Estimates, from a fitted model

Columns: ML-estimated elastic constant C11 [GPa]; ML-estimated coefficient of thermal conductivity [W/(cm K)]; ML-estimated highest phonon frequency [THz]; ML-estimated Debye characteristic temperature [kelvins]; ML-estimated Young modulus [gigapascals]
Dy<sub>2</sub>Ti<sub>2</sub>S<sub>7</sub> is 140 0.0094 11.6 327 101
Ga<sub>2</sub>O<sub>2.88</sub>S<sub>0.12</sub> is 260 0.071 23.4 541 209
Ti3Si is 210 0.116 10.9 436 185
Tl<sub>6</sub>Ag<sub>3</sub>BiTe<sub>4</sub>S<sub>2</sub> is 51 0.00255 6.75 124 31.6
Rb6La2AgIBr12 is 29 0.00358 5.53 135 19.1
Mg2S is 90 0.379 9.02 438 69
Rb<sub>4</sub>CuBr<sub>6</sub> is 23 0.0068 5.80 130 15.5
NiCuP<sub>2</sub> is 200 0.187 12.7 397 147
N0.9975B0.0025 (space group Fd-3m) is 3.3 0.0181 76.1 85.7 3.20
Fe<sub>0.96</sub>Mg<sub>0.04</sub>CO<sub>3</sub> is 230 0.0416 43.3 521 117
RbCl<sub>0.1</sub>Br<sub>0.9</sub> is 33 0.0189 3.28 138 17.0
Re0.48Os0.52 is 704 0.66 5.23 445 586
cubic Mg<sub>0.4</sub>Ca<sub>0.6</sub>O (space group Fm-3m) is 250 0.119 14.7 710 217
YFe2Cu2N is 220 0.060 15.0 356 166
Pt0.2Ni2.84Al0.88Ta0.08 is 250 0.185 10.2 441 221
BaCa(RuO3)2 is 260 0.0246 20.1 407 163
Nb0.17Ta0.83 is 260 0.52 5.68 252 167
LaCo<sub>4</sub>As<sub>12</sub> is 240 0.0424 9.30 405 202
cubic BaLiBr<sub>3</sub> (space group Pm-3m) is 47 0.0080 5.56 198 36.2
Zn2FeRh3Pb3O14 is 210 0.0208 20.0 322 127
Cs<sub>2</sub>AgBiF<sub>6</sub> is 73 0.0057 13.2 201 39.4
SrNS<sub>4</sub> is 49 0.0161 30.2 254 37.8
CrCo<sub>0.5</sub>Fe<sub>0.5</sub>O is 270 0.0483 15.4 452 186
ErTiV is 110 0.076 7.41 235 79
KTiCdF<sub>7</sub> is 73 0.0137 20.0 299 54
K<sub>2</sub>GdMg<sub>2</sub>F<sub>9</sub> is 110 0.0218 16.2 390 76
MgNi<sub>2</sub>GeSeS<sub>4</sub> is 100 0.0245 12.7 305 74
rhombohedral CaCd(CO<sub>3</sub>)<sub>2</sub> (space group R-3) is 180 0.0365 42.0 443 95
Ca<sub>2.8992</sub>Eu<sub>0.05</sub>Al<sub>0.9088</sub>Be<sub>0.142</sub> is 42 0.0133 8.61 282 35.6
Ti<sub>3</sub>Sn is 180 0.085 8.48 297 119
Hf<sub>0.9</sub>Zr<sub>0.1</sub>Cr<sub>0.982</sub> is 190 0.063 8.30 284 134
Cs12LaBr9O3 is 29 0.00454 7.70 126 19.8